ML-r2SCAN+SOC gives C17H22Cl2O2 (P1) a conduction band spin-splitting energy of 0.0 meV. ML-r2SCAN+U+rVV10 predicts that rubidium hexafluorotitanate(IV) (P-3m1, trigonal) has a magnetic moment per atom of 0.000 μ_B/atom. ML-DFT (r2SCAN) gives Mg₂Zn₃In₁₀S₂₀ (P-1, triclinic) an estimated change in band gap per unit volumetric strain of -4.75 eV. ML-r2SCAN+rVV10 predicts that Cs₂Ba₅ZnTe₆Se (Immm, orthorhombic) (temp. 300 K) has a percent 4-phonon contribution to τ⁻¹ of heat-carrying phonons of 12.9.